Estimated by a model fitted to DFT

tetragonal NbAs(001) on cubic MgAg(111) by estimated r2SCAN+rVV10 -> work of interfacial separation 3.04 J/m^2
Mo2N(001) with a Ce(001) overlayer by estimated r2SCAN+rVV10 (remark: this method has passed no lab check, and failed one on pairs that react) -> work of separation (WoS) 3.09 J/m^2